Estimates from a network trained on simulations for real and hypothetical materials (not calculations).

We ran ML-r2SCAN on La2Au6Ga [C2/m] and found that its elastic shear modulus is 22.3 GPa.
We ran ML-r2SCAN+rVV10 with HSE06 band edges on an In (101) contact on SrMoO4 (001) (remark: this method failed a lab check) and found that its Schottky barrier to the conduction band is 0.66 eV.
We ran ML-r2SCAN on Co16 Mg6 Si7 [Fm-3m] and found that its Drude plasma frequency is 1.80 eV.
We ran ML-PBEsol on the (001) surface of La3Pd3Ge [Imm2] and found that its surface energy per unit area is 0.84 J/m².
We ran ML-r2SCAN on the (001) Na1 O2 Pr1 surface [I4_1/amd] (remark: 4f levels left out) and found that its ionisation energy is 3.95 eV.
When Al1 H1 S5 Sn1 [C222_1] is calculated with ML-r2SCAN+rVV10, the estimated VBM–CBM gap is 1.72 eV.
We ran ML-r2SCAN+rVV10 on monolayer HfSe2 on Pt(110) and found that its unrelaxed work of adhesion is 1.48 J/m².
When the (001) face of CrN (chromium nitride) [Pmmn] is calculated with ML-r2SCAN, the WF is 4.20 eV.
We ran ML-r2SCAN+rVV10 on Pnnm CuSe2(101) on I4/m Nb5Te4(100) (remark: this method failed a lab check) and found that its interfacial work of separation is 0.56 J/m².
We ran ML-HSE06 on a B_Si center in SiO2 (silica) [Cc] (remark: further charges may be stable) and found that its E(−1/0) - E_VBM is 1.92 eV.
When Sr2NbIO2F4 [C2/m] is calculated with ML-r2SCAN+rVV10, the me* is 6.5 m_e.
We ran ML-r2SCAN on P1 Sb1 Sn1 Zn1 [Cc] and found that its isotopically pure average lattice thermal conductivity at 300 K (r2SCAN, BTE) is 14.6 W/(m·K).
We ran ML-r2SCAN on aluminum containing dissolved tellurium at 800 kelvin and found that its grain boundary segregation free energy is -1.07 eV.
When Mo1 O8 U1 Zr1 [P3m1] is calculated with ML-r2SCAN+rVV10 (remark: without LO-TO splitting), the highest optical phonon frequency at Γ is 974 cm-1.
When Ag1 In1 S4 Si1 [I-4] is calculated with ML-r2SCAN+rVV10, the hole effective mass mh* is 1.93 m_e.
When the (0001) Cd1 Nb2 O9 Ra3 surface [P-3m1] is calculated with ML-r2SCAN, the surface energy per unit area is 1.03 J/m².